Calculated results with some random noise added

We ran approximate HSE06 on the Cl_C-V_C complex in 4H-SiC (remark: Cl_C–v_C(0) has rearranged away from the named sites; Cl_C–v_C(-1) has rearranged away from the named sites) and found that its distance of the 0/-1 level below the conduction band is 0.06 eV. We ran approximate r2SCAN on Ru atom at an interstitial site [+2] in AlN [P63mc] (wurtzite) and found that its migration barrier (within the (0 0 1) plane) is 3.3 eV. We ran approximate HSE06 on the N_O-Ti_Ga pair in beta-Ga2O3 [C2/m] (remark: N_O–Ti_Ga(+5) may not be converged; the host may rearrange around N_O–Ti_Ga(+5)) and found that its binding energy with the Fermi level at the host's own trapped hole's level is -1.99 eV. When an interstitial Si atom as a nearest neighbour of Sn substituting for Si in silicon is calculated with approximate HSE06, the Fermi-level-dependent binding energy at the valence band's top is 0.18 eV. We ran approximate HSE06 on Mg on Si's site in low quartz (SiO2) and found that its E(-1/-2) − E_VBM is 3.39 eV. When the nearest-neighbour pair of a single Li interstitial and Al substituting for Ge in diamond-cubic Ge [Fd-3m] is calculated with approximate HSE06, the pair binding energy for a Fermi level at the valence band's top is 0.49 eV. When a Si atom occupying a C site paired with a Sn atom occupying a C site in C [Fd-3m] is calculated with approximate HSE06, the charge-conserving binding energy for Si_C(0) + Sn_C(0) → Si_C–Sn_C(0) is -3.67 eV. We ran approximate HSE06 on Ca on Zr's site next to Ti on Zr's site in monoclinic ZrO2 and found that its binding energy (positive if they attract) (Ca_Zr(-2) + Ti_Zr(-1) → Ca_Zr–Ti_Zr(-3)) is -0.48 eV.